Estimated by a model fitted to DFT

crystal	method	work of separation [J/m²]
R-3m B(01-12) grown on Cmc2_1 Si2N2O(110)	ML-predicted r2SCAN+rVV10	3.3